rhombohedral Te4O9(0001) with a cubic Ir(111) overlayer by ML-r²SCAN+rVV10 with HSE06 band edges (remark: this method failed a lab check) → barrier height ΦBn 0.99 eV
In0.125Al0.8125Ga0.0625Sb/In0.5Al0.5As0.625Sb0.375 interface grown on GaSb(001) by ML-HSE06+SOC (remark: this method failed a lab check) → conduction band offset (In0.5Al0.5As0.625Sb0.375 relative to In0.125Al0.8125Ga0.0625Sb) -0.63 eV
orthorhombic As2Ca2Pd3PtTi12 (space group No. 69) by ML-r²SCAN → plasma frequency ωp 2.05 eV
monoclinic AuHg3O6Sb (space group No. 4) by ML-r²SCAN → bulk modulus B 53 GPa
amorphous (HfO2)0.863(La2O3)0.053(SiO2)0.084 by ML-r²SCAN with HSE06's shift (remark: a learned potential made the glass; this method failed a lab check) → estimated optical band gap (Tauc) 5.59 eV
monoclinic Mg8Ni2Rh (space group No. 12) by ML-r²SCAN → shear modulus G 27.9 GPa
BL NbTe2Ni2 by ML-r²SCAN+rVV10 (remark: this method failed a lab check) → work of separation 0.379 J m-2
tetragonal AlFeSi (111) (space group No. 99) by ML-r²SCAN → E_vac − EF 4.50 eV